Surrogate-model predictions

Ba2BiSbO6(01-12) on a Cu2ZnGeTe4(001) substrate | surrogate r2SCAN+rVV10 | ideal work of separation (W_sep): 1 J/m²
Cs(100) on an Ir3Ge7(100) substrate | surrogate r2SCAN+rVV10 | ideal work of separation (W_sep): 1.4 J/m²
IrSi(011) on a MgPdF6(01-12) substrate | surrogate r2SCAN+rVV10 (remark: this method failed a lab check: work of separation) | ideal work of separation (W_sep): 2.5 J/m²
Ni3C(10-14) on a TaTe4(110) substrate | surrogate r2SCAN+rVV10 | ideal work of separation (W_sep): 2.1 J/m²
PdCoO2(01-15) on a CdAs2O6(10-10) substrate | surrogate r2SCAN+rVV10 (remark: this method failed a lab check: work of separation) | ideal work of separation (W_sep): 1.8 J/m²
P63/mmc Pt2B(0001) on P-3m1 CaMg2Sb2(0001) | surrogate r2SCAN+rVV10 (remark: this method failed a lab check: work of separation) | ideal work of separation (W_sep): 2.2 J/m²
Pm-3m BaMoO3(110) on Im-3m Cr(100) | surrogate r2SCAN+rVV10 | ideal work of separation (W_sep): 1.8 J/m²
P63/mmc MoTe2(0001) on R-3m LiCoO2(0001) | surrogate r2SCAN+rVV10 | ideal work of separation (W_sep): 0.4 J/m²
Nb3Sn(110) on a PrMg(100) substrate | surrogate r2SCAN+rVV10 | ideal work of separation (W_sep): 2.8 J/m²
Mo2C(101) on a SrBr2(100) substrate | surrogate r2SCAN+rVV10 (remark: this method failed a lab check: work of separation) | ideal work of separation (W_sep): 1.1 J/m²
BaSe(100) on a trigonal SiO2(10-11) substrate | surrogate r2SCAN+rVV10 | ideal work of separation (W_sep): 1.5 J/m²
FePt(100) on a LiTaO3(11-20) substrate | surrogate r2SCAN+rVV10 (remark: this method failed a lab check: work of separation) | ideal work of separation (W_sep): 1.7 J/m²